Learned estimates of DFT results for possibly hypothetical materials (not first-principles results):

ML-r²SCAN+rVV10 with HSE06 band edges run on CoAl (110) on a Sr-terminated SrHfO₃ (010) (orthorhombic perovskite type) substrate finished: electron Schottky barrier = 2.54 eV
ML-DFT (r2SCAN) run on amorphous Al–Zr–Hf–O (19.8 at.% Al, 13.9 at.% Zr, 2.9 at.% Hf and 63.4 at.% O) (remark: a learned potential made the glass) finished: ε(0) = 15.2
ML-r²SCAN with HSE06 band edges run on Cu2MgSiSe3S (space group Cm), P on Si's site, in the growth that favours it most (remark: further charges may be stable) finished: energy of defect formation with the Fermi level at the gap centre = 2.03 eV
ML-r²SCAN+rVV10 run on Sn (100) on an YOF (0001) (rhombohedral oxyfluoride type) substrate (remark: this method failed a lab check) finished: work of separation = 0.31 J/m^2
ML-r²SCAN+rVV10 run on amorphous SbTe (atomic ratio Sb:Te = 21:79) (remark: a learned potential made the glass) finished: elastic modulus = 20.6 GPa
ML-r²SCAN+rVV10 run on Ti₂Ge₆PdPt₃O₂₄(10-12) (space group P-31m, trigonal) finished: surface formation energy = 1.61 J/m^2
ML-r²SCAN+U, with HSE06's ε∞ run on K₆Fe₂O₅ (space group Cm, monoclinic) finished: static dielectric constant κ = 9.0
ML-r²SCAN+rVV10 run on SrAl₂Cl₈ (space group I4₁/acd, tetragonal) finished: effective mass of a hole (m*_h) = 9.0 m_0
ML-r²SCAN+rVV10 with HSE06 band edges run on BP (111)B [F-43m]/BaTe₃ (100) [P-42₁m] heterojunction finished: hole barrier from BP into BaTe₃ = -0.14 eV
ML-r²SCAN+rVV10 with HSE06 band edges run on Mg (10-10)/single-layer GaS junction (remark: this method failed a lab check) finished: electron Schottky barrier = 0.35 eV
ML-r²SCAN+rVV10 run on Cs₂PuBr₃Cl₃ (space group P1, triclinic) finished: CBM effective mass = 21.2 m_0
ML-r²SCAN with hybrid band edges run on InGaAs₂/amorphous B₀.₈Al₀.₂O₁.₀₉N₀.₂₇ interface (remark: a learned potential made the glass; this method failed a lab check) finished: conduction band offset (B₀.₈Al₀.₂O₁.₀₉N₀.₂₇ minus InGaAs₂) = 4.57 eV
ML-DFT (r2SCAN) run on Lu₂Pt₅B₄(0 2 1) (space group Fmmm, orthorhombic) finished: surface formation energy = 1.60 J/m^2
ML-r²SCAN+rVV10 run on FrCs₇Sr₈S₁₆ (space group P-1, triclinic) finished: effective mass of a hole (m*_h) = 3.7 m_0
ML-DFT (r2SCAN) run on C₁₀H₈N₄S (space group P3₂21, trigonal) finished: K_0 = 10.3 GPa
ML-hybrid DFT (HSE06) run on CuZnTe4 (space group P2/c) finished: predicted E_g = 0.00 eV